ML estimates for materials that may not exist (not calculations).

crystal & symmetry & method & remark & estimated volumetric deformation potential of the energy gap [eV] \\
\hline
Ti8Mo8Se21S8O3 & Cc & ML-r2SCAN+rVV10 & - & 0.9 \\
MgNb2O(Sb4O13)(Sb2O7) & Pnma & ML-r2SCAN meta-GGA & - & -7.5 \\
Pb4O2SCl2 & C2/m & ML-r2SCAN+rVV10 & - & 3.2 \\
ScAlF6 & Fm-3m & ML-r2SCAN meta-GGA & - & -6.6 \\
Mg2CrTaO6 & P21/m & ML-r2SCAN+U & - & 1.2 \\
Ho6TeW2Se4S8 & P3m1 & ML-r2SCAN+rVV10 & 4f levels left out & 1.1 \\
Zn2WMoO6 & P21/c & ML-r2SCAN+U & - & 0.8 \\
Sc3Si2BO10 & P-1 & ML-r2SCAN meta-GGA & - & -3.5 \\